ML-r2SCAN gives tetragonal CoPu11Ca in I4cm a K_0 of 41.1 GPa.
ML-r2SCAN gives monoclinic Ti6RhS12 in C2/m an intrinsic resistivity at 300 K of 129 μΩ cm.
ML-HSE06 gives triclinic FeCoCa2S6 in P-1 a predicted E_gap of 0.08 eV.
ML-RPBE predicts that the (041) surface of orthorhombic HfMn3N4 in Cmmm has a hydrogen adsorption energy calculated with the RPBE functional of -0.29 eV.
ML-r2SCAN gives cubic GaPtBaHf in F-43m a plasma frequency of 4.47 eV.
ML-r2SCAN predicts that the (001) surface of monoclinic CGe in P2_1/m has an E_vac − E_F of 4.91 eV.
ML-r²SCAN+rVV10 gives the (001) surface of triclinic Bi2Na13 in P-1 an E_vac − E_F of 2.68 eV.
ML-r²SCAN+rVV10 with HSE06 band edges predicts that KI(100) covered by Nb6C5(021) (remark: this method failed a lab check) has an electron Schottky barrier of 1.12 eV.
ML-r2SCAN gives crystalline Au3W on top of Al2O3 (remark: a learned potential made the glass; this method failed a lab check) a WF_eff of 4.89 eV.
ML-RPBE predicts that the (100) surface of OsSbS in P21/c has a hydrogen adsorption energy calculated with the RPBE functional of -0.38 eV.
ML-r2SCAN predicts that monoclinic Ga4Au4Rb in C2 has a shear modulus μ of 20.6 GPa.
ML-r²SCAN+rVV10 predicts that orthorhombic MnCs2S2 in Ibam (remark: without LO-TO splitting) has a highest-frequency Γ mode without LO–TO splitting of 297 cm^-1.
ML-r2SCAN gives monoclinic CaHgCsTe5 in C2/c a m_h of 0.79 m0.
ML-r²SCAN+D4 gives orthorhombic MnSrBaSe3 in Cmcm (remark: without LO-TO splitting) a highest-frequency Γ mode without LO–TO splitting of 234 cm^-1.
ML-r2SCAN predicts that orthorhombic Zn4Pd3Rh in Pmmm has a plasma frequency of 5.46 eV.
ML-r2SCAN predicts that the (111) surface of orthorhombic CoV5 in Cmmm has a ΔE_S* (r2SCAN) of -3.64 eV.